# Properties predicted by machine learning for known or invented materials (not calculations)

La (P63/mmc), dilute solid solution of manganese / ML-DFT (r2SCAN) / heat of solution from its element 0.6 eV
Au1 Cu1 Pd2 (P4/mmm) / ML-DFT (r2SCAN) / shear modulus 44 GPa
amorphous Te0.7Se0.25Ga0.05 / ML-r2SCAN with HSE06's shift (remark: a learned potential made the glass; this method failed a lab check) / estimated Tauc gap 0.6 eV
Fm-3m BaO(100) on I-42d CuGaSe2(110) / ML-r2SCAN+rVV10 (remark: this method failed a lab check) / work of separation 0.7 J/m²